Q: What does ML-r²SCAN give for SrMg3PtO6 (C2) (remark: without LO-TO splitting)?
A: The ω_max(Γ) is 665 cm⁻¹.